Crystal  Functional  Remark  Result
yttrium sulfide (10-1) covered by Ba5Nb4O15(0001)  ML-r²SCAN+rVV10  this method failed a lab check  ideal work of separation 0.86 J/m2
film of Pd2Ge on zinc telluride (110)  ML-DFT-r2SCAN  -  interfacial energy σ 0.98 J/m2